ML estimates for known or invented materials (not simulated directly):

We ran ML-r²SCAN+rVV10 with HSE06 band edges on Au(111)/single-layer WSe2 (remark: this method failed a lab check) and found that its electron barrier is 0.93 eV.
When Ge6SiO8 [No. 216] is calculated with ML-r²SCANh (remark: without LO-TO splitting), the top optical phonon is 898 cm⁻¹.
We ran ML-r²SCAN+rVV10 on BL CoMnTe4 (remark: this method failed a lab check) and found that its work of separation is 0.510 J/m².
When Mg2U3SbI7Cl3 [P-4m2] is calculated with ML-r²SCAN+rVV10, the bulk modulus is 21.7 GPa.
When a neutral oxygen vacancy in La6AlAuO12 [No. 148] (O-rich) is calculated with ML-DFT (r2SCAN), the defect formation energy is 2.37 eV.
We ran ML-DFT (r2SCAN) on Sc2WN4(1 1 0) [No. 14] and found that its ionization potential is 5.41 eV.
When C14H17I3O4 [P-1] is calculated with ML-r²SCAN+rVV10, the mean electron mass is 5.6 electron masses.
We ran ML-DFT (r2SCAN) on Ca3Rh8In [No. 160] and found that its plasma frequency is 3.97 eV.
When BaIn2Te3Se [No. 13] is calculated with ML-r²SCAN+rVV10, the hole mass is 0.68 m_e.
We ran ML-hybrid DFT (HSE06) on DyCrSeO6 [No. 163] (remark: 4f levels left out) and found that its predicted band gap is 4.01 eV.
When LiGeTe2 [No. 166] is calculated with ML-r²SCAN+rVV10, the predicted band gap is 0.00 eV.
We ran ML-RPBE on MgCoCu4Si4(0 1 0) [No. 67] and found that its adsorption energy of O by RPBE is -0.61 eV.
We ran ML-DFT (r2SCAN) on Fe4Sn8Po7TeF8 [No. 13] and found that its predicted band gap is 0.26 eV.
We ran ML-DFT (r2SCAN) on CsTlB2P2S9 [P-1] and found that its mean electron mass is 2.47 electron masses.
We ran ML-DFT (r2SCAN) on HNi4Pb [No. 129] and found that its shear modulus is 44.9 GPa.
When K2VO(SO4)2 [No. 65] is calculated with ML-hybrid DFT (HSE06), the electronic permittivity is 2.41.
When MgCr2Ge4O12 [No. 5] is calculated with ML-hybrid DFT (HSE06), the predicted band gap is 4.48 eV.
When a Ni3In gate electrode on Al2O3, with 4.5 interfacial O atoms per nm² is calculated with ML-DFT (r2SCAN) (remark: a learned potential made the glass), the unrelaxed work of separation is 2.04 J/m².
When tetragonal Ba4As2O(001)/cubic InSb(110) is calculated with ML-r²SCAN+rVV10 with HSE06 band edges, the valence offset (film less substrate) is -0.35 eV.
When V2O5 [No. 9] is calculated with ML-DFT (r2SCAN), the bulk modulus is 33.7 GPa.
We ran ML-DFT (r2SCAN) on Ba2CaRhO6 [No. 12] and found that its energy of formation is -2.25 eV per atom.
We ran ML-r²SCAN+rVV10 with HSE06 band edges on rock-salt KF(100)/monoclinic InGa3N4(010) [wurtzite (11-20)] and found that its valence offset (film less substrate) is -4.72 eV.
We ran ML-DFT (r2SCAN) on KRuCu3Ga4 [C2/m] and found that its shear modulus is 27.4 GPa.
When a neutral chlorine vacancy in TlPbCl3 [No. 67] (Cl-rich) is calculated with ML-r²SCAN+rVV10, the defect formation energy is 3.42 eV.